compound  space group  case  theory  remark  result
monoclinic Zn4MnS5  Cm  P at the S position  ML-r2SCAN+rVV10 with HSE06 band edges  further charges may be stable  trap level E_t − E_v (0/−1) 0.9 eV
Mg2ZnO3  I4/mmm  -  ML-HSE  -  predicted electronic band gap 4.4 eV
Rb4Pt3O3(TeO3)2  P21  -  ML-HSE  -  predicted electronic band gap 2.8 eV
cubic Ti2TaIn  Fm-3m  (110) slab  ML-r²SCAN  -  vacuum work function 4.5 eV
t-ZrO2  -  N at the O position  ML-r2SCAN with HSE06 band edges  further charges may be stable  trap level E_t − E_v (+1/0) 2.2 eV
monoclinic Li4TeO5  C2/c  (100) slab, from the bulk band edges  ML-r²SCAN  -  VBM depth below vacuum 6.0 eV
a-Y18.6Zr15Si5.9O41.7N18.7  -  -  ML-r²SCAN  a learned potential made the glass  ε_s 21
Sc4In3FeO12  R-3  (01-12) surface, from the bulk band edges  ML-r2SCAN+U  -  VBM depth below vacuum 5.9 eV
monoclinic SrIn2As2  P2/m  neutral missing As atom, As-rich  ML-r2SCAN+rVV10  -  E_form 2.8 eV
tetragonal La2AgZn  P4/mmm  -  ML-r²SCAN  -  G-modulus 20 GPa
Cr  Im-3m  dilute Zn solute  ML-r²SCAN  -  solution enthalpy referenced to the pure solute element 0.5 eV
KSbO3/NaSb0.5Ta0.5O3 (substrate: SrTiO3(001))  -  -  an ML model of a dielectric-dependent hybrid + spin-orbit coupling  this method failed a lab check  CBO (NaTa0.5Sb0.5O3 − KSbO3) 3.8 eV
hexagonal Ca5SnSb3  P6_3/mcm  (10-10) slab  an ML model of the study of adsorption in HSE06+D4 (starting from r2SCAN's structures)  -  hydrogen adsorption energy E_ads at the HSE06-D4 level -0.6 eV
amorphous Ge38Te42Se20  -  -  ML-r2SCAN+rVV10  a learned potential made the glass  E_form 0.0 eV atom⁻¹
triclinic ZnIn2Se2S2  P1  N at the S position  ML-DD-RSH-CAM  further charges may be stable  trap level E_t − E_v (0/−1) 1.7 eV
orthorhombic RhRuO3  Pnma  (001) slab, from the bulk band edges  ML-r²SCAN  -  VBM depth below vacuum 5.2 eV
trigonal HgBe2As2  P-3m1  -  ML-r²SCAN  without LO-TO splitting  top zone-centre optical mode 465 1/cm
a-Ca18.6Ta17.9O63.4  -  -  ML-r²SCAN  a learned potential made the glass  ε_s 15
tetragonal Sb  I4_1/amd  isolated Ta solute atom  ML-r²SCAN  -  solution enthalpy referenced to the pure solute element 1.6 eV
LaAsTe(101)/BaSnO3(100) interface  -  -  ML-r2SCAN+rVV10  this method failed a lab check  W_sep 1.3 J m-2
tetragonal AgXeF9  I4/m  (101) slab, from the bulk band edges  ML-r2SCAN+rVV10  -  VBM depth below vacuum 9.8 eV
orthorhombic TbSc4  Imma  (121) slab  ML-r²SCAN  -  vacuum work function 3.3 eV
cubic PdAgZn2  Fm-3m  (110) slab  ML-r²SCAN  -  vacuum work function 4.7 eV
cubic Cs2PdF6  Fm-3m  at 300 K  ML-r²SCAN  -  isotope-pure lattice thermal conductivity (LTC) 0.9 W m⁻¹ K⁻¹